These calculated values have been blurred a little, so none is exact.

At the approximate r²SCAN+rVV10 with HSE06 band edges level, the valence band offset (AgCl relative to CaSO4) for an AgCl(110) [Fm-3m]/CaSO4(001) [Cmcm] stack is 1.1 eV.
Property: valence band offset (GaSe relative to AlNbO4); system: a GaSe(0001) [P-6m2]/AlNbO4(20-1) [C2/m] stack; approximate r²SCAN+rVV10 with HSE06 band edges value: about 1.79 eV.
Going by approximate r²SCAN+rVV10 with HSE06 band edges, the valence band offset (TaRuSb relative to Ba2BiSbO6) for a TaRuSb(110) [F-43m]/Ba2BiSbO6(10-14) [R-3] stack should be about 1.2 eV.
In the approximate r²SCAN+rVV10 with HSE06 band edges description of Fm-3m CdO(100) on Pnma SrIn2O4(001), the valence band offset (CdO relative to SrIn2O4) is about 0.09 eV.
